Estimated by a model fitted to DFT

Substitutional Cl on the O site and an extra O atom between lattice sites side by side in anatase (TiO2) was studied in ML-HSE06 (remark: shallow levels aren't counted), where its thermodynamic +5/+3 level above the valence band equals 0.96 eV.